Estimated by a model fitted to DFT

SrGeTeO6(11-20) [P312] with a MgO(100) [Fm-3m] overlayer was studied in ML-predicted r2SCAN+rVV10, where its work of separation equals 0.74 J/m².
Within ML-predicted r2SCAN+rVV10, PtGe2(110) [Pnnm] with a LaS(100) [Fm-3m] overlayer is found to have a work of separation of 1.63 J/m².
Si-terminated W5Si3(110) with a W(110) overlayer was studied in ML-predicted r2SCAN+rVV10 (remark: this method has passed no lab check, and failed one on pairs that react), where its work of separation equals 4.23 J/m².
RuSe2(100) [Pa-3] with an YPt2(100) [Fd-3m] overlayer was studied in ML-predicted r2SCAN+rVV10 (remark: this method failed a lab check: work of separation), where its work of separation equals 2.02 J/m².